Task: estimate the ML-r²SCAN result for BeMgSn2P4 (#7).
Answer: bulk modulus 70 GPa